Estimates for ideal, clean interfaces

| Compound | Method | Remark | Interfacial work of separation [J m⁻²] |
|---|---|---|---|
| BaSO4(100) (baryte structure)/Co(0001) interface | estimated r2SCAN+rVV10 | this method failed a lab check: a work of adhesion's change between two substrates | 0.52 |
| B-terminated MgB2(10−14) (aluminium diboride structure)/Ir(111) interface | estimated r2SCAN+rVV10 | this method has passed no lab check, and failed one on pairs that react | 3.61 |
| Pbam Y4C5(010) on Fm-3m Pd(100) | estimated r2SCAN+rVV10 | - | 3.69 |
| Si3N4(10−10) (α-silicon nitride structure)/Re(0001) interface | estimated r2SCAN+rVV10 | this method failed its lab check | 2.72 |
| TiAl(101) on Pd2Si(10−11) (Fe2P structure) | estimated r2SCAN+rVV10 | this method has passed no lab check, and failed one on pairs that react | 3.2 |
| Co2MnGa(100) [Fm-3m]/VFeSb(100) [F-43m] interface | estimated r2SCAN+rVV10 | this method failed a lab check: work of separation | 3.95 |
| TiGe2(001) [Fddd]/PbSe(100) [Fm-3m] interface | estimated r2SCAN+rVV10 | this method failed a lab check: work of separation | 0.95 |
| P4/mmm TaRu(111) on P63/mmc Tl(0001) | estimated r2SCAN+rVV10 | - | 2.3 |
| ZnO(11-20) [P63mc]/Ag2O3(010) [Fdd2] interface | estimated r2SCAN+rVV10 | - | 1.55 |
| ZnRh2O4(100) [Fd-3m]/OsAl2(001) [I4/mmm] interface | estimated r2SCAN+rVV10 | - | 3.63 |
| Bi2O2Se(101) [I4/mmm]/PtS(110) [P42/mmc] interface | estimated r2SCAN+rVV10 | - | 1.19 |
| Fm-3m CaO(100) on I41/amd TiO2(101) | estimated r2SCAN+rVV10 | - | 1.08 |
| Pd(111) on Al2O3(0001) (corundum structure) | estimated r2SCAN+rVV10 | this method failed a lab check: a work of adhesion's change between two substrates | 1.33 |
| Ni3P(110) [I-4]/Ni3Se2(10-11) [R32] interface | estimated r2SCAN+rVV10 | - | 1.69 |
| Yb(111) [Fm-3m]/RbCl(100) [Fm-3m] interface | estimated r2SCAN+rVV10 | this method failed a lab check: work of separation | 0.24 |
| P-3m1 La2O3(0001) on P4/mmm K2PdCl4(100) | estimated r2SCAN+rVV10 | - | 0.36 |